MnZn2FeTe4 (space group I-4m2), (101) surface
functional: ML-r2SCAN+rVV10
specific surface energy: 0.50 J m-2

amorphous Al64Pb27Si9 oxide
functional: ML-r2SCAN meta-GGA
remark: a learned potential made the glass
static dielectric constant: 11.0

MgCo₆Al₃ (space group No. 11)
functional: ML-r2SCAN meta-GGA
modulus of elasticity in shear: 98 GPa

a-(Al₂O₃)₀.₃₄₁(SiO₂)₀.₄₅₉(B₂O₃)₀.₁₄₁(ZrO₂)₀.₀₅₉
functional: ML-r2SCAN with HSE06's shift
remark: a learned potential made the glass; this method failed a lab check
predicted Tauc gap: 5.99 eV

Ca2Cu4Ag3Rh3 (space group P6/mmm)
functional: ML-r2SCAN meta-GGA
predicted band gap: 0.00 eV

YAl₄In₄BO₁₄ (space group No. 15)
functional: ML-r2SCAN meta-GGA
modulus of elasticity in shear: 58 GPa

Tb₂Mn₄Ni₉O₂₀ (001) (space group No. 71), from the bulk band edges
functional: ML-r2SCAN+U
remark: 4f levels left out
IP: 5.40 eV

Pt₂WOs₃ (space group No. 85)
functional: ML-r2SCAN meta-GGA
bulk modulus: 346 GPa

Ga₂TeS₂ (space group No. 9), Te_S defect
functional: ML-r2SCAN+rVV10 with HSE06 band edges
remark: further charges may be stable
trap level E_t − E_v (+1/0): 0.16 eV

Na4Li19Ta3Cu10P16 (space group P-43m)
functional: ML-r2SCAN+rVV10
bulk modulus: 67 GPa

Y(0001)/Si₃N₄(10−10) (β-silicon nitride type)
functional: ML-r2SCAN+rVV10 with HSE06 band edges
electron barrier height: 3.01 eV

K₃UNbO₇ (space group No. 21)
functional: ML-B3LYP
ε_∞: 3.28